crystal, symmetry, system, functional, remark, result
(1 3 0)-oriented PbNd2Si2S8 surface, Cc, from the bulk band edges, ML-r²SCAN, 4f levels left out, VBM depth below vacuum 6.26 eV
ScTaWO6, P42nm, -, ML-HSE, -, ion-clamped dielectric constant 5.57
HgZn4Se5, I-4, -, ML-HSE, -, estimated band-gap energy 1.78 eV
Cs2SnSe2, P212121, at 300 K, ML-r²SCAN, -, lattice thermal conductivity κ_l in the absence of isotopic disorder 0.287 W m⁻¹ K⁻¹
Ni2AlZr2N5, I4/mmm, -, ML-r²SCAN, -, shear modulus 122 GPa
Ca2SnO4, Cmce, "oxygen vacancy (V_O) diffusion, ion charge: -2, path: the easiest", ML-HSE06 on a learned potential's paths, -, diffusion energy barrier 0.55 eV
(01-12)-oriented Sc12MoC7 surface, R-3, -, ML-GGA-PBEsol, -, workfunction 3.16 eV
CuCo2O4, R3m, -, ML-r2SCAN+U, -, ΔE_f -1.06 eV/atom
Li2CeBr6, R-3, -, ML-r2SCAN+rVV10, -, effective mass (holes) 3.20 m0
Ba4As2O(101) [I4/mmm] on top of PtO2(010) [Pnnm], -, -, ML-r2SCAN+rVV10, this method failed a lab check, work of interfacial separation 2.52 J/m²
AuPt on amorphous HfO2, -, -, ML-r²SCAN, a learned potential made the glass; this method failed a lab check, effective work function (EWF) 5.06 eV
IrPd2Pt2Au, P-3m1, -, ML-r²SCAN, -, electrical resistivity at 300 K 16.4 μΩ·cm
melt-quenched amorphous LaSiYOx (La:Si:Y = 43:32:25), -, -, ML-HSE, a learned potential made the glass, estimated band gap E_g including band-tail states 5.45 eV
Y3Zr6Nb2GaCu6, I-4m2, -, ML-r²SCAN, -, shear modulus 39.1 GPa
bilayer CrSe2, -, -, ML-r2SCAN+rVV10, this method failed a lab check, interlayer separation energy 0.441 J/m²
SrO(100) [Fm-3m] with a Mo(110) [Im-3m] overlayer, -, -, ML-r2SCAN+rVV10 with HSE06 band edges, this method failed a lab check, electron Schottky barrier 1.34 eV
K2YNb5O15, R3, "Y on K's site, in the growth that favours it most", ML-r2SCAN with HSE06 band edges, further charges may be stable, formation energy for E_F in the middle of the band gap -2.49 eV
Ca6LaSc2Cu3, C2, -, ML-r²SCAN, -, compression modulus 27.1 GPa
VN(100) [Fm-3m] on top of ZnSiN2(100) [Pna21], -, -, ML-r2SCAN+rVV10, this method failed a lab check, work of interfacial separation 1.81 J/m²
LaVO4, I41/amd, -, ML-PBE0, without LO-TO splitting, highest-frequency Γ mode without LO–TO splitting 903 1/cm
LiUO2(BO3), P21/c, at 300 K, ML-r²SCAN, -, lattice thermal conductivity κ_l in the absence of isotopic disorder 3.17 W m⁻¹ K⁻¹
(10-10)-oriented InAs3Pd12O24 surface, P63mc, -, ML-r²SCAN, -, surface formation energy 1.19 J/m²
(1 0 1)-oriented SbNb2S4 surface, Pmc21, -, ML-r2SCAN+rVV10, -, workfunction 4.89 eV
Ag(111)/PtSi(111), -, -, ML-r2SCAN+rVV10, this method failed a lab check, work of separation (WoS) 2.16 J/m²